Estimates, from a fitted model

Columns: ML-estimated room-temperature thermal conductivity [W/(cm K)]; ML-estimated heat of formation [eV/atom]; ML-estimated rigidity modulus [GPa]; ML-estimated compression modulus [GPa]; ML-estimated nanoindentation hardness [GPa]
TeCoSb: 0.054 -0.26 67 100 7.1
SrBe₂Sb₂: 0.067 -0.46 32 54 4.10
SbIn3O7: 0.0417 -1.83 73 180 9.3
Sc₀.₁₆Ga₀.₈₄N: 0.149 -0.91 90 180 14.3
Fe₁.₉₅Mg₀.₀₅SiO₄: 0.0297 -2.22 52 140 6.8
NaGa₅O₈: 0.056 -2.24 44 120 8.1
RbSi₂BrNCl₅: 0.0063 -1.55 5.9 11 1.06
CoF [F-43m, No. 216]: 0.148 -1.55 29 100 2.32